Output of a DFT surrogate for materials that may not exist (not simulated directly):

When amorphous Ca65Zr23Co12 is calculated with ML-r²SCAN (remark: a learned potential made the glass; the modulus is about 15% above a fully relaxed glass's), the Young's modulus is 23 GPa.
We ran ML-r2SCAN+rVV10 on amorphous 56HfO2·44BaO (remark: a learned potential made the glass) and found that its Young's modulus is 72 GPa.
We ran ML-r2SCAN+rVV10 on amorphous 71.8SiO2·17.3Sc2O3·10.9Lu2O3 (remark: a learned potential made the glass) and found that its Young's modulus is 86 GPa.
When amorphous 59.2TiO2·21.8La2O3·19Ta2O5 is calculated with ML-r2SCAN+rVV10 (remark: a learned potential made the glass), the Young's modulus is 97 GPa.
We ran ML-r2SCAN+rVV10 on amorphous La40Ge35Se25 (remark: a learned potential made the glass) and found that its Young's modulus is 51 GPa.
When amorphous Cr58Hf42 oxide is calculated with ML-r2SCAN+rVV10 (remark: a learned potential made the glass), the Young's modulus is 71 GPa.
We ran ML-r2SCAN+rVV10 on amorphous (In2O3)0.923(SnO2)0.077 (remark: a learned potential made the glass) and found that its Young's modulus is 110 GPa.
When amorphous Al20Y14Te66 is calculated with ML-r2SCAN+rVV10 (remark: a learned potential made the glass), the Young's modulus is 28 GPa.
We ran ML-r2SCAN+rVV10 on amorphous Ta53Zn35As12 oxide (remark: a learned potential made the glass) and found that its Young's modulus is 87 GPa.
When amorphous In38Se10S52 is calculated with ML-r2SCAN+rVV10 (remark: a learned potential made the glass), the Young's modulus is 41 GPa.
When amorphous Co55Fe19Nb12B14 is calculated with ML-r²SCAN (remark: a learned potential made the glass; the modulus is about 15% above a fully relaxed glass's), the Young's modulus is 169 GPa.
When amorphous 67TiO2·33PbO is calculated with ML-r2SCAN+rVV10 (remark: a learned potential made the glass), the Young's modulus is 71 GPa.
We ran ML-r2SCAN+rVV10 on amorphous Ta23O4H73 (density 2.610 g/cm³) (remark: a learned potential made the glass) and found that its Young's modulus is 253 GPa.
When amorphous 73.9Al2O3·26.1BaO is calculated with ML-r2SCAN+rVV10 (remark: a learned potential made the glass), the Young's modulus is 109 GPa.
We ran ML-r2SCAN+rVV10 on amorphous In56Ga38Fe6 oxide (remark: a learned potential made the glass) and found that its Young's modulus is 111 GPa.
We ran ML-r2SCAN+rVV10 on amorphous 56.6SiO2·15.7Al2O3·22.9ZnO·4.8La2O3 (remark: a learned potential made the glass) and found that its Young's modulus is 82 GPa.
We ran ML-r2SCAN+rVV10 on amorphous Zr14Si44H42 (density 1.806 g/cm³) (remark: a learned potential made the glass) and found that its Young's modulus is 62 GPa.
When amorphous In50B23Sn20Bi7 oxide is calculated with ML-r2SCAN+rVV10 (remark: a learned potential made the glass), the Young's modulus is 95 GPa.
When amorphous Te0.72Sr0.28O1.106N0.409 is calculated with ML-r2SCAN+rVV10 (remark: a learned potential made the glass), the Young's modulus is 41 GPa.
We ran ML-r2SCAN+rVV10 on amorphous Zr37Al32B16Si15 oxide (remark: a learned potential made the glass) and found that its Young's modulus is 111 GPa.
When amorphous Si75La25 oxide is calculated with ML-r2SCAN+rVV10 (remark: a learned potential made the glass), the Young's modulus is 67 GPa.
When amorphous (SiO2)0.76(SnO2)0.24 is calculated with ML-r2SCAN+rVV10 (remark: a learned potential made the glass), the Young's modulus is 68 GPa.
When amorphous Zr0.51Ba0.31Y0.18O1.483N0.078 is calculated with ML-r2SCAN+rVV10 (remark: a learned potential made the glass), the Young's modulus is 83 GPa.
We ran ML-r2SCAN+rVV10 on amorphous Hf0.41Y0.32La0.27O0.766N0.626 (remark: a learned potential made the glass) and found that its Young's modulus is 106 GPa.
When amorphous Ag43In33Zn24 oxide is calculated with ML-r2SCAN+rVV10 (remark: a learned potential made the glass), the Young's modulus is 78 GPa.
When amorphous Ga43Rh23In17Zn17 oxide is calculated with ML-r2SCAN+rVV10 (remark: a learned potential made the glass), the Young's modulus is 103 GPa.
We ran ML-r2SCAN+rVV10 on amorphous 71.8BaO·28.2Al2O3 (remark: a learned potential made the glass) and found that its Young's modulus is 56 GPa.
When amorphous Ni80Ta14Co3W3 is calculated with ML-r²SCAN (remark: a learned potential made the glass; the modulus is about 15% above a fully relaxed glass's), the Young's modulus is 141 GPa.
We ran ML-r2SCAN+rVV10 on amorphous Ag3Sb7P34S56 (remark: a learned potential made the glass) and found that its Young's modulus is 18 GPa.
We ran ML-r2SCAN+rVV10 on amorphous Si0.56Mg0.29B0.15O1.149N0.324 (remark: a learned potential made the glass) and found that its Young's modulus is 101 GPa.
When amorphous Si20B20S60 (at.%) is calculated with ML-r2SCAN+rVV10 (remark: a learned potential made the glass), the Young's modulus is 16 GPa.
We ran ML-r2SCAN+rVV10 on amorphous Ge6Ga8Si66Se20 (remark: a learned potential made the glass) and found that its Young's modulus is 78 GPa.